Estimated by a model fitted to DFT

Q: What does ML-predicted r²SCAN+rVV10 give for a film of Ta₂B(101) on In(110)?
A: The ideal work of separation is 2.8 J/m2.